C4H17N11 (space group P21/m)
functional: ML-r²SCAN + spin-orbit coupling
spin-orbit-induced spin splitting in the conduction band: 0.0 meV

Si10H12Cl2Te4 (space group P2_1/c)
functional: ML-r²SCAN + spin-orbit coupling
spin-orbit-induced spin splitting in the conduction band: 0.0 meV

Sn2PtOsNb2 (space group I-42d)
functional: ML-r²SCAN + spin-orbit coupling
spin-orbit-induced spin splitting in the conduction band: 0.0 meV

PF5 (phosphorus(V) fluoride) (space group C2/c)
functional: ML-r²SCAN + spin-orbit coupling
spin-orbit-induced spin splitting in the conduction band: 0.0 meV

Ca3Y2O6 (space group I4/mmm)
functional: ML-r²SCAN + spin-orbit coupling
spin-orbit-induced spin splitting in the conduction band: 0.0 meV

B13H11FO3 (space group P2_1)
functional: ML-r²SCAN + spin-orbit coupling
spin-orbit-induced spin splitting in the conduction band: 0.0 meV

K2SbCl3F2 (space group P-1)
functional: ML-r²SCAN + spin-orbit coupling
spin-orbit-induced spin splitting in the conduction band: 0.0 meV

Zr6CoCl15 (space group Im-3m)
functional: ML-r²SCAN + spin-orbit coupling
spin-orbit-induced spin splitting in the conduction band: 0.0 meV

RbTl2Zn2F7 (space group I4/mmm)
functional: ML-r²SCAN + spin-orbit coupling
spin-orbit-induced spin splitting in the conduction band: 0.0 meV

LaClBrF (space group R3m)
functional: ML-r²SCAN + spin-orbit coupling
spin-orbit-induced spin splitting in the conduction band: 5.4 meV

Hg2AgCrBr6 (space group R-3)
functional: ML-r²SCAN + spin-orbit coupling
spin-orbit-induced spin splitting in the conduction band: 0.0 meV

CsSbTl2Te2 (space group P-3m1)
functional: ML-r²SCAN + spin-orbit coupling
spin-orbit-induced spin splitting in the conduction band: 0.0 meV

NbKRb2S4 (space group I-42m)
functional: ML-r²SCAN + spin-orbit coupling
spin-orbit-induced spin splitting in the conduction band: 0.0 meV

Sn6SiO8 (space group P21)
functional: ML-r²SCAN + spin-orbit coupling
spin-orbit-induced spin splitting in the conduction band: 3.1 meV

Tl4KCs3O4 (space group P-4n2)
functional: ML-r²SCAN + spin-orbit coupling
spin-orbit-induced spin splitting in the conduction band: 1.5 meV

BaSc2Se4 (space group Cmcm)
functional: ML-r²SCAN + spin-orbit coupling
spin-orbit-induced spin splitting in the conduction band: 0.0 meV

Te5H5AgClN5O4 (space group P-1)
functional: ML-r²SCAN + spin-orbit coupling
spin-orbit-induced spin splitting in the conduction band: 0.0 meV

Li10As3Br (space group P-6m2)
functional: ML-r²SCAN + spin-orbit coupling
spin-orbit-induced spin splitting in the conduction band: 0.0 meV

H34C27N2O10 (space group C2/c)
functional: ML-r²SCAN + spin-orbit coupling
spin-orbit-induced spin splitting in the conduction band: 0.0 meV

C10H11BiIN3 (space group P-1)
functional: ML-r²SCAN + spin-orbit coupling
spin-orbit-induced spin splitting in the conduction band: 0.0 meV

CaSe2 (space group I4/mcm)
functional: ML-r²SCAN + spin-orbit coupling
spin-orbit-induced spin splitting in the conduction band: 0.0 meV

BaTeF6 (space group P212121)
functional: ML-r²SCAN + spin-orbit coupling
spin-orbit-induced spin splitting in the conduction band: 31.2 meV

CaSr3Mg2Te6 (space group C2/m)
functional: ML-r²SCAN + spin-orbit coupling
spin-orbit-induced spin splitting in the conduction band: 0.0 meV

Bi2AgYS5 (space group R3m)
functional: ML-r²SCAN + spin-orbit coupling
spin-orbit-induced spin splitting in the conduction band: 133.0 meV

SnCa2B2As2O11 (space group P3_1)
functional: ML-r²SCAN + spin-orbit coupling
spin-orbit-induced spin splitting in the conduction band: 0.0 meV

CaLi3Ge2Cl9 (space group P-3m1)
functional: ML-r²SCAN + spin-orbit coupling
spin-orbit-induced spin splitting in the conduction band: 0.0 meV

CeCsCl5 (space group C2/c)
functional: ML-r²SCAN + spin-orbit coupling
spin-orbit-induced spin splitting in the conduction band: 0.0 meV

Ge16H12N3O4Re (space group P-1)
functional: ML-r²SCAN + spin-orbit coupling
spin-orbit-induced spin splitting in the conduction band: 0.0 meV

Ge2MoO7 (space group C2)
functional: ML-r²SCAN + spin-orbit coupling
spin-orbit-induced spin splitting in the conduction band: 7.1 meV

Cs2NbI4Br2 (space group I4/mmm)
functional: ML-r²SCAN + spin-orbit coupling
spin-orbit-induced spin splitting in the conduction band: 0.0 meV

Zn2Rb2O3 (space group P2_1/c)
functional: ML-r²SCAN + spin-orbit coupling
spin-orbit-induced spin splitting in the conduction band: 0.0 meV

CrLi2SbTe4 (space group I-42m)
functional: ML-r²SCAN + spin-orbit coupling
spin-orbit-induced spin splitting in the conduction band: 2.9 meV